A fitted model's guesses for real and hypothetical materials.

Formula	Space group	Case	Theory	Remark	Result
La6RuSe5	C2/m	-	ML-r2SCAN+rVV10	-	elastic shear modulus 33.3 GPa
CdSnAs2	I-42d	-	ML-G0W0 with spin-orbit coupling	-	predicted band gap 0.18 eV
MgCaCd2S4	P21/m	La on Ca's site	ML-r2SCAN+rVV10 with HSE06 band edges	further charges may be stable	(0/1+) CTL above the VBM 2.97 eV
LaGd2CuO6	P-1	-	ML-r2SCAN+U, with HSE06's ε∞	-	static k value 17.7